Machine-learning estimates.

[ML-r2SCAN] 4H-SiC (0001) covered by V3Pd: interface energy = 1.4 J/m²
[ML-r2SCAN] Ga2AsSb (110) covered by V3Pd: interface energy = 0.6 J/m²
[ML-r2SCAN] AlGaAs2 (001) covered by TiAl3: interface energy = 1.0 J/m²
[ML-r2SCAN] CdSe (0001) covered by RhSn2: interface energy = 0.7 J/m²
[ML-r2SCAN] In2AsP (110) covered by TiZn3: interface energy = 0.5 J/m²
[ML-r2SCAN] AlGaSb2 (001) covered by Ho: interface energy = -2.2 J/m²
[ML-r2SCAN] c-BN (001) covered by TiTe: interface energy = 2.5 J/m²
[ML-r2SCAN] CdTe (110) covered by OsO2: interface energy = -0.1 J/m²
[ML-r2SCAN] AlAs (110) covered by LaB6: interface energy = 1.5 J/m²
[ML-r2SCAN] HfSi on In2AsP(001): interface energy = 0.6 J/m²
[ML-r2SCAN] 4H-SiC (000-1) covered by RhSn: interface energy = 1.3 J/m²
[ML-r2SCAN] AlP (001) covered by PdCu: interface energy = 0.2 J/m²
[ML-r2SCAN] CdS (0001) covered by LaIr5: interface energy = -1.0 J/m²
[ML-r2SCAN] InGaAs2 (001) covered by Hf2Si: interface energy = 0.4 J/m²
[ML-r2SCAN] BAs (001) covered by Ir: interface energy = 1.1 J/m²
[ML-r2SCAN] AlGaAs2 (001) covered by ErSb: interface energy = 0.4 J/m²
[ML-r2SCAN] NbZn3 on AlN(0001): interface energy = 2.0 J/m²
[ML-r2SCAN] 3C-SiC (001) covered by ZrPt3: interface energy = 1.2 J/m²
[ML-r2SCAN] InAlP2 (001) covered by PdTe: interface energy = 0.6 J/m²
[ML-r2SCAN] InGaAs2 (110) covered by TaCr2: interface energy = 1.0 J/m²
[ML-r2SCAN] Si (001) covered by CrSi: interface energy = 1.8 J/m²
[ML-r2SCAN] ZnTe (001) covered by Zr5Si3: interface energy = 0.4 J/m²
[ML-r2SCAN] Zn on SiGe(001): interface energy = 0.8 J/m²
[ML-r2SCAN] Ti3Au on GaN(10-10): interface energy = -0.1 J/m²